These calculated values have been blurred a little, so none is exact.

Next is an oxygen–tin divacancy (VO–VSn) in rutile stannic oxide (remark: v_O–v_Sn can rearrange into a lower defect), where approximate r2SCAN meta-GGA puts the lowest energy found relative to the nearest pair (charge -2, 4.26 Å apart) at 2.1 eV.
Going by approximate r2SCAN meta-GGA, the segregation energy at the deepest site for Ta in Au at 700 K should be about -0.39 eV.
Within approximate HSE06 (Ansatz, on a learned potential's structure, coarse mesh), the segregation energy per defect for the Σ11(113) boundary of rhodium with P solute in interstice 1 comes to about -0.79 eV.
In the case of P in place of N at the interface of Al0.25Ga0.75N on GaN(0001) (2.85×10¹⁴ per cm²), the shift of the band offsets (Al0.25Ga0.75N less GaN) from approximate r2SCAN meta-GGA is about -0.2 eV.
For the work of separation for cubic SrSe (100)/trigonal Te (10-10), the approximate r2SCAN+rVV10 value is about 0.20 J/m².
We report the approximate HSE06 hybrid DFT transition level below conduction band (+1/0) for a silicon vacancy defect (VSi) in 3C-silicon carbide (remark: v_Si(+1) can rearrange into a lower defect; v_Si can rearrange into a lower defect) as about 2.17 eV.
Turning to a hafnium–nitrogen defect pair (HfZr–NO) in m-zirconium dioxide, the approximate PBE0 binding energy (positive if they attract) (Hf_Zr(0) + N_O(+2) → Hf_Zr–N_O(+2)) amounts to -0.30 eV.
With approximate r2SCAN (Ansatz, on a learned potential's structure, mesh ang: 48), the segregation energy per defect for the Ru (21-30) grain boundary with O at interstitial site 1 is about -2.45 eV.
Within the approximate r2SCAN meta-GGA approximation, the vacancy formation energy for diffusion of silver-site rhenium via silver vacancies in fcc elemental silver (remark: The lowest form has the vacancy as far from the guest as the definition allows, so they may repel, and be kept together only by the definition) takes the value 0.75 eV.
Our approximate r2SCAN+rVV10 with HSE06 band edges estimate of the electron barrier from the lower sheet into the upper for a vertical BiTeCl/GaSe heterostructure of monolayers is about -2.12 eV.
The approximate r2SCAN+rVV10 prediction for the unrelaxed work of separation of SnSe monolayer contacted by TaSe2 is about 0.5 J/m².
Modelling a chlorine–germanium defect pair (ClO–GeGa) in β-gallium(III) oxide (C2/m, monoclinic) with approximate HSE06 hybrid DFT, one finds that the metastable transition level below conduction band (+1/0) is 0.90 eV.
What does approximate HSE06+SOC give for the hole barrier from the first layer into the second of the AlGaAs (Al fraction 0.3125)–AlGaAs (Al fraction 0.1875) heterointerface on a (110) GaAs substrate? 0.06 eV.
Using approximate HSE06+SOC, we find that the hole barrier from the first layer into the second for the In0.9375Ga0.0625As0.8125Sb0.1875–AlSb heterointerface on a (001) GaAs0.0625Sb0.9375 substrate is 0.0 eV.
We consider a substitutional Sc impurity (Ga or In site) at the In0.5Ga0.5As/InP(001) interface (1.43×10¹⁴ per cm²), for which the approximate HSE06 hybrid DFT energy relative to the main interface site (in place of In, in the third atomic layer of InP) is 0.01 eV.
